ML estimates for known or invented materials:

Formula	Space group	Case	Functional	Remark	Ionization energy [eV]
tetragonal HoSeO4Cl	P4/nmm, #129	(1 1 2) slab	ML-r2SCAN meta-GGA	4f levels left out	8.04
hexagonal Na2Fe3F9	P-6m2, #187	(0001) slab	ML-r2SCAN+U	-	4.80
PbSn3S4	Pm	(013) surface	ML-r2SCAN+rVV10	-	4.84
CaAgCuCl4	C2/m	(10-1) surface	ML-r2SCAN+D4	-	5.58
orthorhombic Hf3O4PF	Amm2, #38	(0 0 1) slab	ML-r2SCAN meta-GGA	-	5.68
HgNi4O5	Cmc21	(010) surface	ML-r2SCAN meta-GGA	-	5.08
triclinic LaCuW2O8	P-1, #2	(0 0 1) slab	ML-r2SCAN meta-GGA	-	5.69
orthorhombic HInS2	Pna21, #33	(1 1 0) slab	ML-r2SCAN meta-GGA	-	6.46
CsKCu6S4	Cmcm	(101) surface	ML-r2SCAN+rVV10	-	3.87
monoclinic RbKSe5	Cm, #8	(2 0 1) slab	ML-r2SCAN+rVV10	-	4.37
Ca2GaO3Br	P4/nmm	(001) surface	ML-r2SCAN meta-GGA	-	7.20
monoclinic Y4Ta3Cu3Te18Au6	P21, #4	(1 0 1) slab	ML-r2SCAN meta-GGA	-	4.91
orthorhombic Zr3SnO8	Cmm2, #35	(0 1 0) slab	ML-r2SCAN+rVV10	-	7.62
orthorhombic Cs2Mg3GeP4	Ibam, #72	(0 0 1) slab	ML-r2SCAN+rVV10	-	1.95
CdBeSe2	Pna21	(021) surface	ML-r2SCAN meta-GGA	-	6.11
CsSnTeSe2	P-1	(001) surface	ML-r2SCAN+rVV10	-	4.60
monoclinic NaTbMgWO6	Pc, #7	(0 1 0) slab	ML-r2SCAN meta-GGA	4f levels left out	6.53
tetragonal In3YN4	I-42m, #121	(1 0 2) slab	ML-r2SCAN meta-GGA	-	4.58
monoclinic Sn2GeO4	Cc, #9	(0 1 0) slab	ML-r2SCAN meta-GGA	-	5.45
monoclinic Zn3SSe2	C2/c, #15	(1 3 1) slab	ML-r2SCAN meta-GGA	-	6.04
tetragonal BaGe2CN2	I-4m2, #119	(0 0 1) slab	ML-r2SCAN+rVV10	-	1.65
triclinic ScVO4	P-1, #2	(1 0 1) slab	ML-r2SCAN meta-GGA	-	7.57
monoclinic Ga2S5	C2/m, #12	(2 0 -1) slab	ML-r2SCAN+rVV10	-	5.94
monoclinic Na2CaZnO6	P21/c, #14	(1 1 -3) slab	ML-r2SCAN meta-GGA	-	4.28
orthorhombic NaLaO2	Pbcm, #57	(1 0 0) slab	ML-r2SCAN+rVV10	-	4.13
tetragonal Ba3Sc2P4	I41/acd, #142	(1 1 0) slab	ML-r2SCAN meta-GGA	-	3.43
trigonal Ac2Au2Br2O9	P-3m1, #164	(0001) slab	ML-r2SCAN+rVV10	-	5.59
tetragonal LiHgInSe3	I-42d, #122	(1 1 0) slab	ML-r2SCAN+rVV10	-	6.06
SrCaSi	Cmc21	(130) surface	ML-r2SCAN+rVV10	-	2.64
monoclinic Sc4GeO8	C2/m, #12	(2 0 -1) slab	ML-r2SCAN meta-GGA	-	7.77
monoclinic ordered ZnSe1.5S0.5	P21, #4	(0 0 1) slab	ML-r2SCAN+rVV10	-	5.36
orthorhombic LaAlCl6	Pnna, #52	(1 0 1) slab	ML-r2SCAN meta-GGA	-	8.22